ML-DFT-r2SCAN gives FeN₂ [R3̄m, #166] a plasma energy in r2SCAN of 3.59 eV.

ML-DFT-r2SCAN predicts that MgTeS [F23, #196] has a static dielectric constant of 14.8.

ML-DFT-r2SCAN gives LaCu2 on Si(111) an interface energy of -0.52 J/m².

ML-DFT-r2SCAN predicts that the (010) surface of Ag6W10O33 [P-1] has an ionization potential of 6.52 eV.

ML-r²SCAN+rVV10 predicts that Li₂CeP₂(0001) [P3̄m1]/Ni₃Sn₄(001) [C2/m] (remark: this method failed a lab check) has a work of separation of 1.23 J/m².

ML-DFT-r2SCAN predicts that Fe and P on each other's sites in Na3Li3Fe3P4O16 [P-421m] (charge: 0) has an energy to exchange two nearby atoms of 2.47 eV.

ML-DFT-r2SCAN gives MnNi₄Al₆ [Immm, #71] an estimated band gap of 0.00 eV.

an ML model of a dielectric-dependent hybrid with spin–orbit coupling predicts that the BiIn₀.₇₅Lu₀.₂₅O₃/SrSn₀.₂₅Ti₀.₇₅O₃ heterojunction (substrate: SrTiO₃(001)) (remark: this method failed a lab check) has a hole barrier from the first layer into the second of 1.00 eV.